Machine-learning estimates, not calculations

Formula	Functional	Remark	Interface separation energy [J/m^2]
FeRh(110) on NbB2(10-11)	surrogate r2SCAN+rVV10	-	4.1
monoclinic MoO2(100) on RbErS2(10-14)	surrogate r2SCAN+rVV10	this method failed a lab check: work of separation	0.88